ML-r2SCAN and r2SCAN+rVV10 predicts that CsRe3S4Br2 (P21/c, #14) has a static dielectric constant of 8.2.
ML-HSE06 hybrid DFT predicts that CdIn16Ge7Te32 (I-4, #82) has an estimated E_gap of 1.09 eV.